Rough figures, taken from calculations and perturbed at random.

System: YScO3 (110) [Pnma]/PbO (100) [Pbcm]; functional: approximate r2SCAN+rVV10 with HSE06 band edges; CBO (YScO3 − PbO): 2.8 eV.
In the case of Ba on Hf's site next to interstitial H in monoclinic HfO2 (P21/c) (remark: the host may rearrange around Ba_Hf–H_i(+1); the host may rearrange around Ba_Hf(0)), the Eb for Ba_{Hf}⁰ + H_{i}⁺ -> (Ba_{Hf}-H_{i})⁺ (positive = bound) from approximate HSE06 is about 0.48 eV.
For a bilayer with SiH on top of MoSi2N4, approximate r2SCAN+rVV10 with HSE06 band edges gives the CBO (SiH − MoSi2N4) as 1.05 eV.
[approximate r2SCAN] The Eb for Ge_{C}⁰ + O_{C}⁺ -> (Ge_{C}-O_{C})⁺ (positive = bound) for a substitutional Ge atom next to a substitutional O atom in C (Fd-3m, No. 227) is 1.82 eV.
For the metastable (-/2-) charge transition level above the VBM of a C atom occupying an O lattice site next to an Y atom occupying a Hf lattice site in monoclinic HfO2, approximate r2SCAN yields about 2.35 eV.
In the approximate r2SCAN+rVV10 description of the Al (001)–YB6 (111) interface, the ideal work of separation is about 1.8 J m-2.
This section concerns Ca on Y's site next to a vacancy of Y in cubic Y2O3 (Ia-3) (remark: the host may rearrange around Ca_Y–v_Y(0)), whose Eb for neutral pair from neutral constituents (positive = bound) in approximate HSE06 is about 1.25 eV.
Approximate HSE06 puts the shift of the VBO and CBO (InAs − GaSb) for Cl as an interstitial at the interface of InAs on GaSb(001) (1.33×10¹⁴ per cm²) at about 0.1 eV.
Estimated (0/2-) charge transition level above the VBM for a substitutional Sn atom next to a substitutional Sn atom in cubic diamond (C) (remark: Sn_C–Sn_C(0) may not be converged; Sn_C–Sn_C(-2) may not be converged) (approximate HSE06): about 4.56 eV.
The approximate r2SCAN prediction for the (0/2-) charge transition level above the VBM of a hafnium–oxygen divacancy in HfO2 (Pca2_1, No. 29) (remark: the host may rearrange around v_Hf–v_O(0)) is 0.58 eV.
Result for Ag (111)/GeSe monolayer (remark: this method failed a lab check: a barrier's change between two contacts, against spectra), approximate r2SCAN+rVV10 with HSE06 band edges level, hole injection barrier: about 0.75 eV.
For the Eb for neutral pair from neutral constituents (positive = bound) for a Ti atom occupying a Ga lattice site next to the O vacancy in monoclinic Ga2O3, the approximate HSE06 value is about -0.23 eV.
Estimated E_mig within the (0 0 1) plane for B diffusing interstitially in bulk 2H-MoS2 (q = +1) (approximate r2SCAN): 0.46 eV.
In approximate r2SCAN+rVV10, the ideal work of separation associated with Pmmn Cu3Sn(001) on Immm Sr2PdO3(001) (remark: this method failed a lab check: work of separation) is about 0.99 J m-2.
This section concerns Si0.96875Ge0.03125/Si0.25Ge0.75 on Si0.25Ge0.75(001), whose CBO (Si0.25Ge0.75 − Si0.96875Ge0.03125) in approximate HSE06 with spin–orbit coupling is about 0.6 eV.
For the migration energy along [0 0 1] of Co diffusing interstitially in zircon-type ZrSiO4 (q = +3) (remark: At the highest saddle the closed shell isn't the lowest electronic state; If the spin changes on the way, to 4 unpaired electrons, the barrier in r2SCAN could be as low as 1.07 eV; If the spin changes on the way, to 4 unpaired electrons, the barrier in HSE06 could be as low as 0.86 eV; If the spin changes on the way, to 2 unpaired electrons, the barrier in r2SCAN in the smaller cell could be as low as 1.23 eV), approximate HSE06 yields about 1.87 eV.
Density functional theory with approximate r2SCAN puts the (2+/+) charge transition level above the VBM for a Ga atom occupying a Zr lattice site next to a Ge atom occupying a Zr lattice site in monoclinic ZrO2 (P2_1/c, No. 14) (remark: the host may rearrange around Ga_Zr–Ge_Zr(+1); the host may rearrange around Ga_Zr–Ge_Zr(+2)) at about 0.30 eV.
Method: approximate HSE06; property: Eb for Be_{Ga}⁻ + V_{Ga}⁺ -> (Be_{Ga}-V_{Ga})⁰ (positive = bound); structure: a Be atom occupying a Ga lattice site next to the Ga vacancy in β-Ga2O3 (C2/m, No. 12) (remark: Be_Ga–v_Ga(0) can rearrange into a lower defect; Be_Ga–v_Ga can rearrange into a lower defect; v_Ga(+1) can rearrange into a lower defect; the host may rearrange around v_Ga(+1); v_Ga can rearrange into a lower defect); value: about -0.09 eV.
